Neural-network predictions.

ML-r2SCAN+rVV10 run on Rb6Zr3NiAs6WS22 [P-1] finished: valence-band hole effective mass = 7.7 m_e
ML-DFT (r2SCAN) run on Bi1 O9 Ta3 [P-3m1, #164] finished: valence-band hole effective mass = 1.81 m_e
ML-r2SCAN+rVV10 run on Cs1 Pr1 S2 [P63/mmc, #194] finished: valence-band hole effective mass = 1.42 m_e
ML-DFT (r2SCAN) run on Ca3 Lu8 O16 Sr1 [Pmc21, #26] finished: valence-band hole effective mass = 2.87 m_e
ML-r2SCAN+rVV10 run on Np2Tl3CuTeS6 [Imm2] finished: valence-band hole effective mass = 1.83 m_e
ML-r2SCAN+rVV10 run on Mg3HgTe4 [Fddd] finished: valence-band hole effective mass = 0.76 m_e
ML-DFT (r2SCAN) run on Ba1 O12 Sn2 Sr1 W2 [P-1, #2] finished: valence-band hole effective mass = 5.7 m_e
ML-r2SCAN+rVV10 run on Cl2 H2 O3 Se4 [P-1, #2] finished: valence-band hole effective mass = 2.34 m_e
ML-r2SCAN+U+rVV10 run on RbNaCo2Br8 [P1] finished: valence-band hole effective mass = 6.8 m_e
ML-DFT (r2SCAN) run on Ag12 Ba2 Cs2 S6 Se9 V2 [Cm, #8] finished: valence-band hole effective mass = 1.04 m_e
ML-r2SCAN+rVV10 run on C6H6BrCuNO4 [P21/c, #14] finished: valence-band hole effective mass = 12.9 m_e
ML-DFT (r2SCAN) run on Al20 O48 Ru1 Y11 [F222, #22] finished: valence-band hole effective mass = 20.8 m_e
ML-r2SCAN+U+rVV10 run on Hf3 I19 S5 V5 [R32, #155] finished: valence-band hole effective mass = 6.4 m_e
ML-DFT (r2SCAN) run on As2 Cs2 O18 Te1 V4 [C2221, #20] finished: valence-band hole effective mass = 12.3 m_e
ML-r2SCAN+rVV10 run on Bi1 Br6 Na2 Tl1 [Pm, #6] finished: valence-band hole effective mass = 1.36 m_e
ML-DFT (r2SCAN) run on LiAg3Ta4O12 [Pm] finished: valence-band hole effective mass = 3.4 m_e
ML-r2SCAN+rVV10 run on Ba2 In1 Sb1 Se5 [Cmc21, #36] finished: valence-band hole effective mass = 0.71 m_e
ML-DFT (r2SCAN) run on F6 K1 Na1 Ti1 [Pna21, #33] finished: valence-band hole effective mass = 33 m_e
ML-r2SCAN+U run on NiCl2·4H2O [P21/c, #14] finished: valence-band hole effective mass = 7.3 m_e
ML-r2SCAN+rVV10 run on B5 H7 I3 O2 [P-1, #2] finished: valence-band hole effective mass = 3.4 m_e
ML-DFT (r2SCAN) run on La2H4Se [R-3m] finished: valence-band hole effective mass = 0.56 m_e
ML-DFT (r2SCAN) run on YTa2O6F [Imma] finished: valence-band hole effective mass = 2.07 m_e
ML-DFT (r2SCAN) run on B6 Be3 La2 O15 [Cc, #9] finished: valence-band hole effective mass = 8.3 m_e
ML-r2SCAN+rVV10 run on F5 H6 N1 O2 Se13 [P-1, #2] finished: valence-band hole effective mass = 3.9 m_e